Mg10In8AgPd7 (Amm2), Pd and In on each other's sites, charge: 0 by ML-r2SCAN => site-exchange energy for two neighboring atoms 0.84 eV
Zn4NiSi2S7 (#1), paired Zn-on-Ni and Ni-on-Zn antisites, charge: 0 by ML-r2SCAN => site-exchange energy for two neighboring atoms 0.08 eV
ordered InAs0.25P0.75 (#215), paired As-on-In and In-on-As antisites, charge: 0 by ML-r²SCAN+rVV10 => site-exchange energy for two neighboring atoms 3.11 eV
HfTa3B8 (#191), paired Hf-on-B and B-on-Hf antisites, charge: 0 by ML-r2SCAN => site-exchange energy for two neighboring atoms 6.85 eV
ScCu (#221), paired Cu-on-Sc and Sc-on-Cu antisites, charge: 0 by ML-r2SCAN => site-exchange energy for two neighboring atoms 1.96 eV
ThFeGe (Pnma), Fe and Th on each other's sites, charge: 0 by ML-r2SCAN => site-exchange energy for two neighboring atoms 3.15 eV
CeZr3O8 (#2), paired Ce-on-Zr and Zr-on-Ce antisites, charge: 0 by ML-r2SCAN => site-exchange energy for two neighboring atoms -0.05 eV
Y2Ir2Ga3 (#12), paired Ga-on-Ir and Ir-on-Ga antisites, charge: 0 by ML-r2SCAN => site-exchange energy for two neighboring atoms 1.11 eV
Zr4Co2C (#227), paired C-on-Co and Co-on-C antisites, charge: 0 by ML-r2SCAN => site-exchange energy for two neighboring atoms 2.98 eV
CaNiB3 (#11), paired Ca-on-Ni and Ni-on-Ca antisites, charge: 0 by ML-r2SCAN => site-exchange energy for two neighboring atoms 4.21 eV
ordered W0.5Mo0.5S2 (#38), paired Mo-on-W and W-on-Mo antisites, charge: 0 by ML-r²SCAN+rVV10 => site-exchange energy for two neighboring atoms -0.01 eV
TaAg3 (I4/mmm), Ag and Ta on each other's sites, charge: 0 by ML-r2SCAN => site-exchange energy for two neighboring atoms 1.01 eV
Gd2Ni2Sn (#71), paired Ni-on-Sn and Sn-on-Ni antisites, charge: 0 by ML-r2SCAN => site-exchange energy for two neighboring atoms 1.47 eV
Ca2CoRh2Ir2B4 (#69), paired Rh-on-Co and Co-on-Rh antisites, charge: 0 by ML-r²SCAN+rVV10 => site-exchange energy for two neighboring atoms 0.00 eV
ordered Mg0.5Cd0.5Po (#160), paired Cd-on-Mg and Mg-on-Cd antisites, charge: 0 by ML-r2SCAN => site-exchange energy for two neighboring atoms -0.03 eV
MgTeO4 (#13), paired Mg-on-Te and Te-on-Mg antisites, charge: 0 by ML-r2SCAN => site-exchange energy for two neighboring atoms 4.81 eV
NbOP (C2/m), P and O on each other's sites, charge: 0 by ML-r2SCAN => site-exchange energy for two neighboring atoms 3.14 eV
LaAsSe (Pnma), As and La on each other's sites, charge: 0 by ML-r2SCAN => site-exchange energy for two neighboring atoms 4.66 eV
PdSn4Te4 (P-43m), Sn and Pd on each other's sites, charge: 0 by ML-r2SCAN => site-exchange energy for two neighboring atoms 1.32 eV
In2AsP (R3m), As and In on each other's sites, charge: 0 by ML-r2SCAN => site-exchange energy for two neighboring atoms 2.95 eV
Mn3Ni (#221), paired Ni-on-Mn and Mn-on-Ni antisites, charge: 0 by ML-r2SCAN => site-exchange energy for two neighboring atoms 0.24 eV
Ca2BiSb2 (#71), paired Sb-on-Bi and Bi-on-Sb antisites, charge: 0 by ML-r²SCAN+rVV10 => site-exchange energy for two neighboring atoms 0.15 eV
InAlP2 (I212121), In and Al on each other's sites, charge: 0 by ML-r2SCAN => site-exchange energy for two neighboring atoms 0.04 eV
Pd2Bi3 (#167), paired Pd-on-Bi and Bi-on-Pd antisites, charge: 0 by ML-r2SCAN => site-exchange energy for two neighboring atoms 2.05 eV